Wherever a method is named below, the value is a machine-learned estimate of what it would give, not a calculation or measurement. Some random noise has been added.

Going by surrogate r2SCAN, the relaxed work of separation (impurity left on the energetically preferred surface) for SrO(001) coated with In(101), with 2.5 atoms of nitrogen per square nanometre at the boundary (remark: not checked against measurements) should be about 0.5 J/m^2.
[surrogate r²SCAN+rVV10] The work of separation after relaxation for baddeleyite-structured HfO2(-111) coated with Ta(110), with an amount of chlorine equivalent to 1.09 ML at the boundary (remark: this method failed a lab check: a work of adhesion's change between two substrates) is 0.6 J/m^2.
For the Sn(100)/Hf-terminated SrHfO3(101) stack with 6.0 atoms of oxygen per square nanometre between the layers (remark: this method failed a lab check: a work of adhesion's change between two substrates), surrogate r²SCAN+rVV10 gives the relaxed work of separation (cost per unit area of detaching the film, with the impurity on the more favourable face) as 1.58 J/m^2.
The surrogate r2SCAN relaxed separation energy per unit area for the interface between Al(111) and B-terminated VB2(0001) containing 1.6e14 zirconium atoms per square centimetre (remark: not checked against measurements) is about 2.2 J/m^2.
For the relaxed work of separation of NiAl(110) deposited over 7.8 atoms/nm² of oxygen on NiSi2(110) (remark: not checked against measurements), surrogate r2SCAN yields 0.82 J/m^2.
For Na(110) on B-terminated MoB2(0001) with fluorine at a dose of 2.8e14 cm^-2 trapped beneath the film (remark: not checked against measurements), the relaxed interfacial work of separation expected from surrogate r2SCAN is 1.7 J/m^2.
When In(101) in contact with Al-terminated Ta2AlC(0001) across an interface containing nitrogen at 0.60 monolayer coverage (remark: this method has passed no lab check, and failed one on pairs that react) is treated with surrogate r²SCAN+rVV10, the work of separation is about 1.2 J/m^2.
Here the relaxed film-substrate work of separation for Au(111) in contact with TaSi2(10-11) across an interface containing a sheet density of 9.0e14 silicon atoms per cm² (remark: not checked against measurements) is given by surrogate r2SCAN as about 1.7 J/m^2.
The surrogate r²SCAN+rVV10 number for the impurity-modified work of separation of the Al3Sc(111)/NbB(010) interface after the addition of a sheet density of 4.8e14 oxygen atoms per cm² (remark: this method has passed no lab check, and failed one on pairs that react) is about 3.3 J/m^2.
The predicted relaxed film-substrate work of separation for Ti-terminated TiB2(0001) covered first with 6.8e14 atoms/cm² of chromium and then with Zr(0001) (remark: this method has passed no lab check, and failed one on pairs that react), using surrogate r²SCAN+rVV10, is 4.5 J/m^2.
The surrogate r2SCAN result for the work of separation (relaxed, with the impurity staying on whichever surface gives the lower energy) of Cd(0001)/CoSi(110) with 6.2 titanium atoms per square nanometre between film and substrate (remark: not checked against measurements) is about 1.6 J/m^2.
The value we adopt for the surrogate r2SCAN film-substrate work of separation (including relaxation, with the impurity remaining on the surface where it is more stable) of Os(0001) in contact with β-gallia-structured Ga2O3(100) across an interface containing 9.5e14 nitrogen atoms per square centimetre (remark: not checked against measurements) is about 0.2 J/m^2.
For reference, the surrogate r²SCAN+rVV10 relaxed work of separation (impurity left on the energetically preferred surface) for Ca(001) deposited over 11.7 nitrogen atoms per square nanometre on WC-terminated W2C(110) (remark: this method has passed no lab check, and failed one on pairs that react) is about 2.9 J/m^2.
Note that the surrogate r²SCAN+rVV10 relaxed work of separation for Au(001) bonded to NaF(001) with boron impurities at 6.7e14 cm⁻² in between (remark: this method failed a lab check: a work of adhesion's change between two substrates) is about 0.6 J/m^2.
The entry for the interface between Sn(100) and C49-structured TiSi2(001) containing 2.1 fluorine atoms per square nanometre (remark: this method has passed no lab check, and failed one on pairs that react) records the surrogate r²SCAN+rVV10 impurity-modified work of separation as 1.1 J/m^2.
According to surrogate r²SCAN+rVV10, the relaxed adhesion energy (work per area to split the interface, minimized over which surface keeps the impurity) for the W(110)/Y2SiO5(-111) interface after the addition of 1.1e15 magnesium atoms per square centimetre (remark: this method failed a lab check: a work of adhesion's change between two substrates) equals about 1.5 J/m^2.
Method: surrogate r²SCAN+rVV10; property: relaxed work of separation (impurity left on the energetically preferred surface); structure: Mo-terminated MoB2(0001) covered first with silicon at an areal density of 4.8 nm^-2 and then with Be(0001) (remark: this method has passed no lab check, and failed one on pairs that react); value: about 2.0 J/m^2.
